Read every value below as a machine-learned estimate of what the stated method would give, not as a calculation or measurement. Some random noise has been added.

Question: For a film of Co(0001) on WSi2(001) (molybdenum disilicide type) with an amount of H equivalent to 0.67 ML at the interface (remark: this method has passed no lab check, and failed one on pairs that react), what is the film-substrate work of separation (including relaxation, with the impurity remaining on the surface where it is more stable) in estimated r²SCAN+rVV10? Answer: 2.21 J/m^2.
As for ZrO2(-111) (baddeleyite structure) covered first with 3.8 atoms/nm² of S and then with Pb(111) (remark: not checked against measurements), the separation energy per unit area (after relaxation, impurity kept on the side that minimizes the energy) with estimated DFT-r2SCAN comes out at 0.64 J/m^2.
The entry for Ti(0001) deposited over 9.9 atoms of C per square nanometre on Bi2O3(-101) (bismite type) (remark: this method failed a lab check: a work of adhesion's change between two substrates) records the estimated r²SCAN+rVV10 work of adhesion (energy per area to part the interface into relaxed surfaces, leaving the impurity where the energy is lower) as about 4.4 J/m^2.
With estimated r²SCAN+rVV10, the relaxed separation work (lower of the values for leaving the impurity on the film or on the substrate) for Rh(111) on Pt-terminated PtCoO2(0001) (delafossite type) with a sheet density of 4.2e14 Zr atoms per cm² where the two meet (remark: this method has passed no lab check, and failed one on pairs that react) is about 4.4 J/m^2.
Question: For Na(110) deposited over 8.3 atoms of H per square nanometre on Si-terminated CoSi(111) (FeSi type) (remark: not checked against measurements), what is the relaxed separation work in estimated DFT-r2SCAN? Answer: 1.1 J/m^2.
The entry for Mg(0001) deposited over 8.1 atoms/nm² of H on W-terminated W2B(001) (CuAl2 type) (remark: this method has passed no lab check, and failed one on pairs that react) records the estimated r²SCAN+rVV10 relaxed work of adhesion as 2.2 J/m^2.
The table lists the estimated r²SCAN+rVV10 interfacial work of separation for the RuAl(110)/B-terminated ZrB2(0001) (aluminium diboride type) interface with C impurities at 3.1e14 cm⁻² (remark: this method has passed no lab check, and failed one on pairs that react) as 4.01 J/m^2.
Within the estimated DFT-r2SCAN approximation, the relaxed work of separation (impurity left on the energetically preferred surface) for a layer of Sn(100) on a substrate of MoN(0001) (δ-MoN type) with a sheet density of 7.0e14 O atoms per cm² sandwiched between them (remark: not checked against measurements) takes the value about 1.1 J/m^2.
We report the estimated DFT-r2SCAN film-substrate work of separation (including relaxation, with the impurity remaining on the surface where it is more stable) for the Pt3Sn(111)/V-terminated VB2(0001) (aluminium diboride type) stack with 3.0 atoms/nm² of Cr between the layers (remark: not checked against measurements) as about 4.5 J/m^2.
The relaxed separation work (lower of the values for leaving the impurity on the film or on the substrate) obtained with estimated r²SCAN+rVV10 for the Nb(110)/BaO-terminated BaTiO3(001) (cubic perovskite type) interface with F at an areal density of 13.7 nm^-2 (remark: this method failed a lab check: a work of adhesion's change between two substrates) is about 1.1 J/m^2.
The estimated DFT-r2SCAN result for the work of separation (relaxed, with the impurity staying on whichever surface gives the lower energy) of Co(0001)/WSi2(001) (molybdenum disilicide type) with a sheet density of 1.3e15 Mn atoms per cm² between film and substrate (remark: not checked against measurements) is 5.1 J/m^2.
The estimated r²SCAN+rVV10 prediction for the work of separation (relaxed separated slabs minus the joined interface, per unit area, with the impurity on its preferred side) of LaInO3(100) (orthorhombic perovskite type) covered first with H at 6.4 atoms per nm² and then with V(110) (remark: this method failed a lab check: a work of adhesion's change between two substrates) is about 2.8 J/m^2.
Estimated r²SCAN+rVV10 puts the interfacial work of separation for the Ni(111)/AlN(10-10) (wurtzite type) interface with F impurities at 9.7e14 cm⁻² (remark: this method failed its lab check) at about 1.81 J/m^2.
For the work of separation (relaxed, with the impurity staying on whichever surface gives the lower energy) for Hf(0001) on LiCl(001) (rock salt type) with N at a coverage of 0.40 ML between them (remark: not checked against measurements), the estimated DFT-r2SCAN value is 0.76 J/m^2.
Estimated DFT-r2SCAN | an overlayer of Bi(0001) on TiSi2(010) (C49 structure) with an amount of C equivalent to 0.86 ML at the buried interface (remark: not checked against measurements) | relaxed separation work | 0.4 J/m^2
When a film of Cr(110) on TiO2(100) (rutile structure) with 1.1e15 atoms/cm² of S at the interface (remark: not checked against measurements) is treated with estimated DFT-r2SCAN, the work of separation after relaxation is 0.01 J/m^2.
For the relaxed work of separation (impurity left on the energetically preferred surface) for Pt(111) on MgO(110) (rock salt type) with 4.6e14 N atoms per square centimetre where the two meet (remark: not checked against measurements), the estimated DFT-r2SCAN value is about 1.2 J/m^2.
